Thanks — so lithium aluminum disulfide [#33] has an ML-estimated heat conductivity of 0.09 W/(cm K), right?